Estimates, from a fitted model

# ML-estimated mean atomic volume [Å^3]; ML-estimated melting temperature [K]; ML-estimated bulk modulus K [gigapascals]; ML-estimated thermal conductivity k [W m⁻¹ K⁻¹]; ML-estimated energy of formation [eV per atom]
Cs₉EuAs₄: 43.9, 880, 15, 0.47, -0.63
monoclinic TlCd₄B₃O₁₀ (Cm): 12.02, 1300, 110, 2.5, -1.85
SbH12C5Se2Br3: 14.52, 410, 10, 1.5, -0.10
BaGaLa₄H₃O₁₀: 13.38, 1500, 100, 1.4, -2.90
Gd₂SrNiO₅: 13.42, 2200, 140, 2.3, -3.04
RbYSe2: 30.2, 1700, 39, 2.4, -2.00
CsGdCl₄: 30.8, 970, 22, 1.0, -2.57
PrAl₂S₂: 21.3, 1600, 72, 16, -1.43